compound, symmetry, theory, "abs. cross section per particle volume (small sphere in water, 400–700 nm) [μm²/μm³]"
rhombohedral Ca₄AlZn₂, R-3m, ML-r²SCAN, 36.0
monoclinic Ag₂Al₆Sn, C2/m, ML-r²SCAN, 5.40
orthorhombic YZn₆Ni₂Rh₈, Imm2, ML-r²SCAN, 15.5
tetragonal AgIn₃, P4/mmm, ML-r²SCAN, 5.01
orthorhombic Sr₂Ag₃P₄, Ibam, ML-r²SCAN, 9.0
NbFe2Pd, I-4m2, ML-r²SCAN, 9.3
La3Cr4Si2, C2/m, ML-r²SCAN, 14.0
cubic YZnPdIn, F-43m, ML-r²SCAN, 22.5